Machine-learning estimates (not first-principles results)

crystal	symmetry	method	elastic stiffness C66 [GPa]
Ba₂Pu₂CuSnPt	C2	ML-r²SCAN	21.9
BaCaLaAgS4	P-1	ML-r²SCAN	31.0
InCrAs₃	Pnma	ML-r²SCAN	37.9
CaZn₂Ag₃	P4/mmm	ML-r²SCAN	35.9
MnAl₂Fe₄Pt₂O₁₅	C2/c	ML-r²SCAN	93.5
Ti11Si8CN	C2/m	ML-r²SCAN	129.8
Pt₅CuIn₄	Pmm2	ML-r²SCAN	59.0
Fe₂Zr₂O₅	Imma	ML-r²SCAN	50.4
KTlUO₄	I4mm	ML-r²SCAN	37.1
Nd4Zr3O12	P1	ML-r²SCAN	78.7
Ge₃H₅N₃S	P2₁/c	ML-r²SCAN+rVV10	9.3
LaRhIn₄Ge₂	P4/mmm	ML-r²SCAN	31.1
SrCaGeS₃	C2/m	ML-r²SCAN	29.3
Ca₂Ag₂Ge	Fdd2	ML-r²SCAN	22.1
SiRu3	Imm2	ML-r²SCAN	136.5
LaSrZn	I4mm	ML-r²SCAN	20.4
CaSn₂S₃	I4/mmm	ML-r²SCAN	64.4
Zn₂SiGeSbP₃	C2	ML-r²SCAN+rVV10 and r²SCAN	57.4
SrTc₂B₂	I4/mmm	ML-r²SCAN	101.9
Sc6C3As	P21/m	ML-r²SCAN	68.6
Sr₉Zr₁₄Pd₇Pb₂Au₈	I-4m2	ML-r²SCAN	36.9
TbCeMnO₄	Amm2	ML-r²SCAN+U	69.4
CuPdF₄	Pc	ML-r²SCAN	27.5
Sr₁₄Sb₆Te₆Se₃	Pbam	ML-r²SCAN+rVV10 and PBEsol+U	23.6